## monoclinic HgBe₄TeSe₃ in Cm
ML-r2SCAN meta-GGA results
valence band DOS mass: 1.0 m_0

## tetragonal Y₃Zn₃Co₄Ni₂ in I4̄
ML-r2SCAN meta-GGA results
product of resistivity and electron mean free path along the least favourable axis: 31 ×10⁻¹⁶ Ω m²

## triclinic Na₃BeIn₂SbS₈ in P1̄
ML-r²SCAN+rVV10 results
vibrational Helmholtz energy A_vib at 600 K: -141 meV atom⁻¹

## monoclinic MnBrH₂ in C2/m
ML-r²SCAN+U+rVV10 results
energy separation to the next valence band of the same spin: 0.16 eV

## orthorhombic MoV₃O₉ in Pmna
ML-r²SCAN+U results
A^U: 1.4

## YTa7Ag7Pd7 in C2/m
ML-r2SCAN meta-GGA results
C12: 130 GPa

## triclinic NbGa₈Fe₃Ag₂Sn₄ in P1
ML-r2SCAN meta-GGA results
T_lum (film thickness 10 nm): 13 %

## tetragonal Na₂IrF₆ in P4₂/mnm
ML-r2SCAN meta-GGA results
C13: 32 GPa

## orthorhombic SrPd₄BiP₂ in Pmn2₁
ML-r2SCAN meta-GGA results
interband imaginary permittivity ε″ at 0.75 eV: 38

## monoclinic Rb₃YLa₂S₆ in C2/m
ML-r²SCAN+rVV10 shifted to the HSE06 gap results
direct-transition absorption onset at α = 1 × 10⁴ cm⁻¹: 3.7 eV

## monoclinic Pb₅SnCl₁₂ in C2/m
ML-r²SCAN+rVV10 shifted to the HSE06 gap results
refractive-index anisotropy at 589 nm: 0.08

## orthorhombic CaH₂SiTe₄ in I222
ML-r²SCAN+rVV10 shifted to the HSE06 gap results
estimated absorption threshold measured from the band-gap energy: 1.00 eV